Machine-learning estimates, not calculations

[ML-estimated r2SCAN+rVV10] orthorhombic KO (010) on top of cubic SiC₂N₄ (100): work of separation = 0.8 J/m²
[ML-estimated r2SCAN+rVV10] orthorhombic LaGaO₃ (001) on top of tetragonal InGaP₂ (112) [zincblende (110)]: work of separation = 1.5 J/m²